These calculated values have been blurred a little, so none is exact.

With approximate HSE06, the top of the highest hop in which the guest moves for migration of the Mg_Sn–V_Sn pair in rutile SnO2 (#136, net charge -6) (remark: r2SCAN's barrier changed by -0.51 eV from the smaller supercell to the larger, so it may not be converged in the cell's size; The guest and the vacancy have formal charges of one sign, so they may repel, and be kept together only by the definition; In r2SCAN a form with the empty site further from the guest, or the host further rearranged, lies up to 1.0 eV below the lowest compact form; In r2SCAN, at the lowest form, a mostly filled level lies 0.35 eV above the host's conduction edge, so with that method's gap the defect may not hold this charge there) is 2.06 eV.
The top of the highest hop in which the guest moves for Sc migration by the vacancy mechanism in ZnSe (F-43m, zinc-blende, on Zn's site, paired with a vacancy of Zn, charge -1), according to approximate HSE06, is 0.4 eV.
The value we adopt for the approximate HSE06 top of the highest hop in which the guest moves of migration of the Al_Zn–V_Zn pair in wurtzite ZnO (#186, singly negative) is about 1.37 eV.
With approximate HSE06, the top of the highest hop in which the guest moves for migration of the B_Ga–V_Ga pair in zinc-blende GaP (#216, triply negative) (remark: The lowest form's or the saddle's largest moves, in the smaller cell and then in HSE06, add up to over 0.8 Å, so HSE06's value is less sure) is 3.5 eV.
